Predictions of a model fitted to DFT for real and hypothetical materials (not calculations):

With ML-r2SCAN with hybrid band edges, we obtain for the interface between Ta$_{0.9}$Tm$_{0.1}$S$_{2.4}$ and WS$_2$ monolayer (remark: a learned potential made the glass; this method failed a lab check; 4f levels left out) an electron barrier of 0.55 eV.

With ML-r2SCAN, we obtain for Ba$_2$La(BO$_3$)$_2$Cl (space group P2$_1$/m, no. 11) an electronic permittivity by r2SCAN of 3.19.

Calculations on Mg on Y's site in YVO4 (space group I41/amd) with ML-r2SCAN with HSE06 band edges (remark: further charges may be stable) yield a transition level above valence band (0/-1) of 1.02 eV.

With ML-r2SCAN+rVV10, we obtain for a-Mg$_{26.3}$Zr$_{10.4}$Sc$_{6.5}$O$_{56.8}$ (remark: a learned potential made the glass) a Young's modulus of 131 GPa.